# Neural-network predictions for materials that may not exist (not first-principles results)

When Li on Mg's site in MgZn7O8 (Cm) is calculated with ML-r²SCAN with HSE06 band edges (remark: further charges may be stable), the trap level E_t − E_v (0/-1) is 0.56 eV.

We ran ML-DFT (r2SCAN) on the (001) surface of ZnInAs (Cmcm) and found that its γ_surf is 0.41 J m-2.

When Ca1 Cd2 Cu3 O6 (P4/mmm) is calculated with ML-hybrid DFT (HSE06), the estimated band gap is 1.80 eV.

When monolayer ZrSe3 on Cu(111) is calculated with ML-r²SCAN+rVV10, the work of separation without relaxation is 1.52 J m-2.

We ran ML-r²SCAN with HSE06's shift on melt-quenched amorphous germanium-tellurium-sulfur (37 at.% Ge, 24 at.% Te and 39 at.% S) (remark: a learned potential made the glass; this method failed a lab check) and found that its estimated Tauc band gap is 0.93 eV.

When Fr4Na2LuScI12 (P21) is calculated with ML-r²SCAN+rVV10, the m_e* is 6.6 m_e.

When melt-quenched amorphous germanium-arsenic-boron-selenium (16 at.% Ge, 39 at.% As, 4 at.% B and 41 at.% Se) is calculated with ML-DFT (r2SCAN) (remark: a learned potential made the glass), the static relative permittivity is 11.5.

When a LaIr2 contact to InAlAs2(001) is calculated with ML-DFT (r2SCAN), the interfacial energy per unit area (γ_int) is 0.16 J m-2.

When Cu2 Ta1 (I4/mmm) is calculated with ML-DFT (r2SCAN), the r2SCAN plasma frequency is 5.39 eV.

When melt-quenched amorphous germanium-tellurium-selenium (23 at.% Ge, 68 at.% Te and 9 at.% Se) is calculated with ML-r²SCAN+rVV10 (remark: a learned potential made the glass), the ρ is 5.30 g cm⁻³.

When a (0001)-oriented Ac1 O6 Pd1 Sb1 surface (P-31c) (from the bulk band edges) is calculated with ML-DFT (r2SCAN), the ionization potential is 4.25 eV.

We ran ML-DFT (r2SCAN) on As2 Au1 Ca2 (C2/m) and found that its formation energy from the elements is -1.03 eV atom⁻¹.

When K(110) on TiO2(100) (rutile structure) is calculated with ML-r²SCAN+rVV10 with HSE06 band edges, the electron injection barrier is 0.17 eV.

We ran ML-r²SCAN+rVV10 on Ga4Ag3Hg2Rh (R-3m) and found that its estimated band gap is 0.00 eV.

We ran ML-DFT (r2SCAN) on Gd2 Ge8 Ir3 Pt5 Sr2 (Pmmm) and found that its estimated band gap is 0.00 eV.

When bilayer MnBr2 is calculated with ML-r²SCAN+rVV10 (remark: this method failed a lab check), the work of adhesion (W_ad) is 0.195 J m-2.